However they are worded, all statements below give machine-learned estimates of the named method's results, not calculations or measurements. Some random noise has been added.

ML-predicted r2SCAN puts the relaxed separation work for Co(0001) bonded to Ta3N5(011) (pseudobrookite structure) with an amount of O equivalent to 0.43 ML in between (remark: not checked against measurements) at 0.9 J/m2.
Method: ML-predicted r2SCAN+rVV10; property: work of separation after relaxation; structure: the CuPd(110)/IrO2(100) (rutile structure) interface after the addition of 1/2 ML of S (remark: this method has passed no lab check, and failed one on pairs that react); value: about 1.49 J/m².
The ML-predicted r2SCAN+rVV10 number for the relaxed work of separation (cost per unit area of detaching the film, with the impurity on the more favourable face) of the CuAu(101)/Li3PO4(110) (lithiophosphate structure) stack with 13.0 atoms of S per square nanometre between the layers (remark: this method failed a lab check: a work of adhesion's change between two substrates) is 0.55 J/m².
Modelling the Mg(0001)-on-rock salt-type TiC(001) interface carrying O at a coverage of 1.00 ML (remark: not checked against measurements) with ML-predicted r2SCAN, one finds that the film-substrate work of separation (including relaxation, with the impurity remaining on the surface where it is more stable) is 0.39 J/m2.
Estimated relaxed adhesion energy (work per area to split the interface, minimized over which surface keeps the impurity) for Ca(111) in contact with C-ended tungsten carbide-type WC(0001) across an interface containing B at 1.29 monolayer coverage (remark: not checked against measurements) (ML-predicted r2SCAN): about 2.6 J/m2.
The ML-predicted r2SCAN+rVV10 prediction for the relaxed adhesion energy (work per area to split the interface, minimized over which surface keeps the impurity) of the La(111)/B-ended aluminium diboride-type ZrB2(0001) junction incorporating Cl at an areal density of 7.7 nm^-2 (remark: this method has passed no lab check, and failed one on pairs that react) is 3.55 J/m2.
Checked the ML-predicted r2SCAN+rVV10 relaxed film-substrate work of separation for Ni(001) bonded to RuO2(100) (rutile structure) with 9.0 atoms/nm² of C in between (remark: this method has passed no lab check, and failed one on pairs that react) and got about 1.67 J/m2.
If you need the relaxed separation energy per unit area for Os(0001)/W-ended WC(0001) (tungsten carbide structure) with a sheet density of 1.0e15 Cl atoms per cm² between film and substrate (remark: not checked against measurements), ML-predicted r2SCAN gives 0.1 J/m2.
Density functional theory with ML-predicted r2SCAN+rVV10 puts the relaxed work of adhesion for the interface between Pb(111) and ruthenium diboride-type RuB2(110) containing B at a coverage of 1.50 ML (remark: this method has passed no lab check, and failed one on pairs that react) at 1.2 J/m².
We report the ML-predicted r2SCAN work of separation for an overlayer of Cu(111) on Sr2TiO4(001) (K2NiF4 structure) with C at an areal density of 4.0 nm^-2 at the buried interface (remark: not checked against measurements) as about 1.2 J/m².
The ML-predicted r2SCAN+rVV10 result for the relaxed separation work of Cu(111) on corundum-type Al2O3(11-20) with H at a dose of 7.5e14 cm^-2 trapped beneath the film (remark: this method failed a lab check: a work of adhesion's change between two substrates) is about 1.3 J/m2.
Applied to the Ru(0001)/litharge-type PbO(001) interface after the addition of S impurities at 7.4e14 cm⁻² (remark: this method failed a lab check: a work of adhesion's change between two substrates), ML-predicted r2SCAN+rVV10 gives the work of separation (relaxed separated slabs minus the joined interface, per unit area, with the impurity on its preferred side) as about 0.48 J/m².
